Machine-learning estimates, not calculations

Task: estimate the estimated r2SCAN+rVV10 result for I4/mcm CuAl2(211) on Pm-3m RbAu(110) (remark: this method failed a lab check: work of separation).
Answer: work of separation W_sep 1.25 J/m2

Task: estimate the estimated r2SCAN+rVV10 result for zinc-blende zinc telluride (110)/tetragonal NaMgAs(001).
Answer: work of separation W_sep 0.24 J/m2

Q: What does estimated r2SCAN+rVV10 give for cubic lanthanum monotelluride (100)/tetragonal CuAu(110)?
A: The work of separation W_sep is 1.74 J/m2.

Task: estimate the estimated r2SCAN+rVV10 result for cubic TaIr3(100)/cubic LuRh2(111).
Answer: work of separation W_sep 5.3 J/m2

Task: estimate the estimated r2SCAN+rVV10 result for F-43m InAs(110) on R-3m NaInSe2(10-14).
Answer: work of separation W_sep 0.47 J/m2

Task: estimate the estimated r2SCAN+rVV10 result for R-3m Sb(01-15) on I-42d SiO2(101) (remark: this method failed a lab check: work of separation).
Answer: work of separation W_sep 1.13 J/m2

Q: What does estimated r2SCAN+rVV10 give for tetragonal copper dialuminide (110)/rhombohedral GST124(0001) (remark: this method failed a lab check: work of separation)?
A: The work of separation W_sep is 0.65 J/m2.

Task: estimate the estimated r2SCAN+rVV10 result for Co2Si-structured dinickel silicide (210) with a ruthenium(0001) overlayer (remark: this method has passed no lab check, and failed one on pairs that react).
Answer: work of separation W_sep 4.52 J/m2

Task: estimate the estimated r2SCAN+rVV10 result for rhombohedral PdCoO2(0001)/cubic cadmium selenide (110) (remark: this method failed a lab check: work of separation).
Answer: work of separation W_sep 2.15 J/m2

Task: estimate the estimated r2SCAN+rVV10 result for cubic YbHg(111)/trigonal lanthanum oxyselenide (0001) (remark: this method failed a lab check: work of separation).
Answer: work of separation W_sep 0.87 J/m2

Task: estimate the estimated r2SCAN+rVV10 result for Ti-ended 211 MAX-structured Ti2AlN(0001) with a titanium(0001) overlayer (remark: this method has passed no lab check, and failed one on pairs that react).
Answer: work of separation W_sep 4.62 J/m2

Task: estimate the estimated r2SCAN+rVV10 result for tetragonal chromium dioxide (101)/bcc vanadium(110).
Answer: work of separation W_sep 4.75 J/m2

Task: estimate the estimated r2SCAN+rVV10 result for orthorhombic Hf3AlN(010)/hexagonal zirconium diboride (10-11).
Answer: work of separation W_sep 4.57 J/m2

Q: What does estimated r2SCAN+rVV10 give for cubic yttrium dihydride (111)/tetragonal copper aluminum disulfide (110) (remark: this method failed a lab check: work of separation)?
A: The work of separation W_sep is 1.09 J/m2.

Q: What does estimated r2SCAN+rVV10 give for Na(110) on NiSi(011) (MnP structure) (remark: this method has passed no lab check, and failed one on pairs that react)?
A: The work of separation W_sep is 1.61 J/m2.

Q: What does estimated r2SCAN+rVV10 give for orthorhombic AlInN2(010) [wurtzite (10-10)]/tetragonal bismuth oxybromide (001)?
A: The work of separation W_sep is 0.4 J/m2.